Surrogate-model predictions

Formula; Functional; Remark; Work of separation [J/m²]
PbSb2O6 (11-20) grown on MgF2 (101); estimated r²SCAN+rVV10; -; 0.84
LiZn (100) grown on ZrMo2 (110); estimated r²SCAN+rVV10; -; 2.71
ZrH2 (101) grown on Ti3AlN (100); estimated r²SCAN+rVV10; -; 2.56
ZrTe3 (10-1) grown on Ta2C (0001); estimated r²SCAN+rVV10; -; 2.64
Pd2Ge (11-21) grown on NbPd3 (112); estimated r²SCAN+rVV10; -; 3.33
PrCd (100) grown on Lu2WO6 (100); estimated r²SCAN+rVV10; this method failed a lab check: work of separation; 2.14
V3Si (110) grown on HfTe2 (0001); estimated r²SCAN+rVV10; -; 1.76
Fm-3m Co(111) on P42/mnm CoGa3(111); estimated r²SCAN+rVV10; -; 3.16
Sn2S3 (101) grown on CeO2 (110); estimated r²SCAN+rVV10; -; 0.66
NbSe3 (10-1) grown on Be (0001); estimated r²SCAN+rVV10; -; 0.3
Ta2Ni (101) grown on Nb5Ge3 (110); estimated r²SCAN+rVV10; -; 4.98
SrSn (001) grown on HfN (100); estimated r²SCAN+rVV10; -; 1.13
NiB (110) grown on HgCdO2 (11-1); estimated r²SCAN+rVV10; this method failed a lab check: work of separation; 1.56
P21/c MoO2(10-1) on I4/mmm NbGa3(101); estimated r²SCAN+rVV10; -; 2.53
NbAs (001) grown on YMg (100); estimated r²SCAN+rVV10; -; 3.18
Ag (111)/Ti-terminated CaTiO3 (010) interface; estimated r²SCAN+rVV10; this method failed a lab check: a work of adhesion's change between two substrates; 0.8